Estimates for ideal, clean interfaces

{"formula": "I4/m Ta4N5(001) on Fm-3m LiI(100)", "xc": "ML-r2SCAN+rVV10", "remark": "this method failed a lab check: work of separation", "work of separation W_sep [J/m²]": 0.62}